Estimated by a model fitted to DFT

surrogate HSE06 predicts that Lu in interstitial configuration in charge state +3 in diamond has a migration barrier of 2.74 eV. surrogate HSE06 predicts that the Li_Al substitutional defect and substitutional C on the O site on neighbouring sites in α-Al2O3 (remark: shallow levels aren't counted) has a (+1/0) level measured from the valence band maximum of 3.27 eV. ML-estimated HSE06 predicts that gallium replacing a silicon atom next to a Ga_Si substitution in β-Si3N4 has a binding energy (positive if they attract) (between neutral defects) of 0.38 eV. ML-HSE06 gives the Mo_Al-V_N complex in 2H-AlN a binding energy (attraction positive) for Mo_Al(+1) + v_N(+1) → Mo_Al–v_N(+2) of 0.31 eV. surrogate HSE06 gives a complex of Sc replacing a Hf atom and a Si_Hf substitution in monoclinic HfO2 (P21/c) (remark: shallow levels aren't counted) a +2/+1 thermodynamic level (from VBM) of 0.26 eV. ML-estimated HSE06 predicts that P occupying one Ga site and the Fe interstitial on neighbouring sites in hexagonal GaN has a binding energy with pair and constituents neutral of 1.08 eV. estimated r2SCAN predicts that diffusing Be interstitials in charge state +2 in LiTaO3 (rhombohedral) has a long-range migration barrier of 1.05 eV. surrogate HSE06 predicts that a chromium interstitial beside tantalum at a zirconium site in monoclinic ZrO2 (P21/c) (remark: shallow levels aren't counted) has a position of the +1/0 level above the VBM of 4.32 eV. ML-predicted HSE06 gives a Cd_Ga substitution paired with Cl at an As site in zinc-blende GaAs a binding energy (positive if they attract) (Fermi level at the valence band's top) of 1.08 eV. surrogate HSE06 predicts that a nearest-neighbor pair of substitutional Te on the C sublattice and Ge substituting for C in 4H-SiC (P63mc) has a fixed-charge binding energy for Ge_C(0) + Te_C(0) → Ge_C–Te_C(0) of -0.11 eV. ML-predicted HSE06 predicts that the first-neighbour pair formed by the Pt_Si substitutional defect and one Ti atom in place of a host Si atom in silicon has a binding energy (positive if they attract) (Pt_Si(-1) + Ti_Si(0) → Pt_Si–Ti_Si(-1)) of 0.52 eV. ML-predicted r2SCAN predicts that Ar_int(0) in crystalline InGaZnO4, with Ga and Zn ordered in rows has a diffusion barrier of 0.98 eV. ML-predicted HSE06 predicts that Ga on Hf's site next to La on Zr's site in HfZrO4 (Pc) (an ordered alloy) has a charge-conserving binding energy for Ga_Hf(+1) + La_Zr(+1) → Ga_Hf–La_Zr(+2) of 1.19 eV. ML-HSE06 gives one Ag atom in place of a host Ca atom and one K atom in place of a host Ca atom side by side in cubic CaF2 an energy released by the reaction Ag_Ca(+1) + K_Ca(0) → Ag_Ca–K_Ca(+1) of 0.8 eV. ML-predicted HSE06 predicts that the nearest-neighbour pair of an interstitial Co atom and a single O vacancy in rock-salt MgO has an energy lowering upon pairing, v_O(0) + Co_i(0) → v_O–Co_i(0) of 1.08 eV. ML-estimated HSE06 gives a single Zr atom replacing Ga next to substitutional La on the Ga site in β-Ga2O3 a binding energy, neutral complex from neutral partners of 0.1 eV.